At the ML-HSE06 hybrid DFT level, InCr(BO3)2 [R-3, No. 148] shows an estimated band gap Eg of 4.96 eV.
According to ML-r²SCAN+U, Li3Fe3OF7 [Cc, No. 9] has an estimated band gap Eg of 2.74 eV.